Surrogate-model predictions

## P4/nmm PbClF(001) on R-3 CaSnO3(01-12)
surrogate r2SCAN+rVV10 results
work of separation: 0.76 J/m²

## NdTe (100)/PtCoO2 (11-20) interface
surrogate r2SCAN+rVV10 results
work of separation: 2.56 J/m²